Approximate values: calculated results with some random noise added.

Approximate PBE0 ε(+/2+) − E_v for a N monovacancy in wurtzite AlN (P6₃mc): about 1.4 eV.
Property: ε(0/2+) − E_v; system: O on C's site next to Si on C's site in 4H-SiC (P63mc); approximate hybrid DFT (HSE06) value: about 1.01 eV.
For a S substitutional on O in alpha-quartz GeO₂ (P3₁21), the approximate hybrid DFT (HSE06) ε(0/+) − E_v is about 1.55 eV.
This section concerns an In–Se defect pair (In_Si–Se_Si) in diamond cubic Si, whose ε(0/+) − E_v in approximate DFT (r2SCAN) is 0.48 eV.
With the approximate hybrid DFT (HSE06) functional, the ε(4−/2−) − E_v for an O–H defect pair (O_N–Hᵢ) in beta-Si₃N₄ (remark: the host may rearrange around O_N–H_i(-4); some electrons of O_N–H_i(-4) may be the host's own; O_N–H_i(-4) may not be converged) works out to 5.52 eV.
Evaluating the ε(5−/4−) − E_v for Al on Zr's site next to Ta on Hf's site in HfZrO4 (Pc, an ordered alloy) (remark: some electrons of Al_Zr–Ta_Hf(-4) may be the host's own; some electrons of Al_Zr–Ta_Hf(-5) may be the host's own; Al_Zr–Ta_Hf(-5) may not be converged) with approximate hybrid DFT (HSE06) gives about 5.66 eV.
